{"compound": "SrPb(AlO₃)₂(101̄7) slab", "space_group": "R3̄", "method": "ML-r2SCAN meta-GGA", "E_surf [J/m^2]": 1.00}
{"compound": "Ba₂HgSe₂", "space_group": "Cmcm", "system": "at 300 K", "method": "ML-r2SCAN meta-GGA", "κL (isotopically pure) [W m-1 K-1]": 1.16}